# ML estimates (not first-principles results)

| Crystal | Symmetry | Method | Fraction of daylight transmitted by a 10-nm-thick film [%] |
|---|---|---|---|
| AgNi3Al2 | C2/m | ML-r²SCAN | 35.6 |
| TaNbMo14 | P1 | ML-r²SCAN | 14.3 |
| Nb3Rh2Pd | Pnma | ML-r²SCAN | 14.9 |
| Ir6SnIn | Amm2 | ML-r²SCAN | 14.5 |
| PdVCrMo2 | P21/m | ML-r²SCAN | 13.4 |
| Ca3PdCu8 | R3m | ML-r²SCAN | 35.8 |
| Ru2PtAl3 | Cmmm | ML-r²SCAN | 29.6 |
| Ca6Cu13Ag5Au4 | I4/mmm | ML-r²SCAN | 41.2 |
| GdFeGa3 | Pmmm | ML-r²SCAN | 21.6 |
| Y12Zn9In4Ga2 | I-4m2 | ML-r²SCAN | 22.4 |
| Sc2MoMn | Fm-3m | ML-r²SCAN | 28.0 |
| Ba8Si28Ge4PtRh7 | Fm-3m | ML-r²SCAN | 23.8 |
| ScHf2Mn4Ge4 | Immm | ML-r²SCAN | 24.6 |
| RhNiAs2 | Cmcm | ML-r²SCAN | 24.9 |
| V2Zr8Al | C2/m | ML-r²SCAN | 20.4 |
| Ti4Pd | I4/mmm | ML-r²SCAN | 25.5 |